Estimates, from a fitted model

# ML-estimated forbidden gap [eV]; ML-estimated bulk modulus [GPa]; ML-estimated point of fusion [K]; ML-estimated heat conductivity [W/(m K)]; ML-estimated formation enthalpy [eV/atom]
TlSb7Te11 | 0.30, 36, 802, 0.8, -0.15
Cs2Ni3Te4 | 0.71, 19, 1130, 1.2, -0.56
Cs3I | 3.0, 3.0, 459, 4.4, -0.80
Ni3V2O7.6S0.4 | 1.9, 150, 1592, 3.6, -1.87
K2MnBi2Se5 | 0.9, 30, 1054, 0.76, -0.78
Mg0.23Mn0.77GeN2 | 2.8, 160, 1681, 9, -0.49
Bi2Pd3RuO8 (P-1, triclinic) | 0.64, 140, 1264, 2.5, -1.00
RbTbO2 | 5.0, 90, 2107, 3.2, -2.99
InBi(SeS3)3 | 1.7, 19, 663, 0.77, -0.18
ZnNi2IrO6 | 0.77, 180, 1407, 4.7, -1.16
CsPb2I5 | 2.6, 11, 717, 0.31, -0.89
Rb2SnBr5.49I0.51 | 2.3, 12, 769, 0.47, -1.39
Si0.99Sn0.01 (Cmcm, orthorhombic) | 1.0, 90, 1393, 32, -0.01
YMnPO | 0.9, 90, 1763, 4.7, -2.19
Ba0.9S0.05Se0.35Sr0.1Te0.6 | 2.9, 36, 1815, 1.7, -2.13
Ca3Al2S6 | 3.8, 46, 1424, 1.8, -1.93
Ag2HgCl4 | 3.1, 28, 552, 0.37, -0.71
MgPd(IO3)4 | 1.9, 36, 721, 1.7, -0.66
Sr3Bi2TeO9 (P-3c1) | 2.5, 110, 1583, 1.1, -2.12
RbIn(SnSe3)2 | 1.8, 20, 945, 0.70, -0.68
ZnScGaS4 | 2.5, 74, 1438, 2.4, -1.39
Nd2.7Er0.3WF3O6 | 3.8, 130, 1842, 1.6, -3.53
CrGe2 (Pnnm, orthorhombic) | 0.37, 120, 1186, 3.8, -0.05
BeY0.4La1.6Se4 | 2.0, 64, 1637, 1.0, -1.87
Zn2GeSe3.26S0.74 (I-4, tetragonal) | 2.3, 47, 1232, 2.2, -0.68
Ga1.85Cu0.16Se2.84 | 1.9, 45, 1270, 2.2, -0.75
K2Co3NiF10 | 4.5, 71, 1225, 2.5, -2.51
ZrS1.98Se0.02 | 1.8, 38, 1657, 7.2, -1.76
AgGa0.64Al0.36S2 | 2.9, 68, 1250, 0.71, -0.74
Dy3KO5 (P2_12_12_1, orthorhombic) | 5.1, 110, 2281, 2.2, -3.53
Zn0.96Be0.04Te | 2.4, 52, 1454, 7.3, -0.59
Cu2Cr2GeS6 | 1.3, 71, 1273, 1.6, -0.67